# ML estimates for materials that may not exist (not first-principles results)

When C5H11Br2NO2PtS (P1) is calculated with ML-r2SCAN with spin–orbit coupling, the spin-splitting energy ΔE (VB) is 26.30 meV. We ran ML-r2SCAN with spin–orbit coupling on Tl13Li2RbFr3Cl21 (P1, no. 1) and found that its spin-splitting energy ΔE (VB) is 2.10 meV.